amorphous AsSe9 by ML-r²SCAN+rVV10 (remark: a learned potential made the glass) -> mass density ρm 4.23 g/cm3
ZrSiTe contact to single-layer ZrS3 by ML-r²SCAN+rVV10 with HSE06 band edges (remark: this method failed a lab check) -> Schottky barrier height for electrons 0.29 eV
AgMg (110) deposited on B-type pentoxide-structured Ta2O5 (111) by ML-r²SCAN+rVV10 (remark: this method failed a lab check) -> ideal work of separation 1.08 J/m^2
As2GaK3 (001) (C2/c), from the bulk band edges by ML-r²SCAN+rVV10 -> valence band maximum below the vacuum level 2.68 eV
Co2RhZr8 (C2/m) by ML-r2SCAN meta-GGA -> formation energy per atom -0.21 eV/atom
La2NaS10Ta3Y2 (P-1) by ML-r2SCAN meta-GGA -> modulus of rigidity 37.5 GPa
LaTi on amorphous HfO2 by ML-r2SCAN meta-GGA (remark: a learned potential made the glass) -> unrelaxed Wad 3.21 J/m^2
Cd3STe3Tl2 (R3m) by ML-r²SCAN and r²SCAN+rVV10 -> total (electronic + ionic) dielectric constant 20.5
Fe2IrGe (F-43m), (111) surface by ML-RPBE -> hydrogen adsorption energy calculated with the RPBE functional -0.43 eV
LaZn5 on N-terminated diamond(001) by ML-r2SCAN meta-GGA -> interface energy per unit area 2.31 J/m^2
Mg4Ti3O10 (C2/c) by ML-HSE06 hybrid DFT -> predicted energy band gap 4.68 eV
amorphous S-Te-In (33 at.% Te and 11 at.% In, balance S) by ML-r²SCAN with HSE06's shift (remark: a learned potential made the glass; this method failed a lab check) -> predicted optical band gap Eg from the Tauc plot 0.91 eV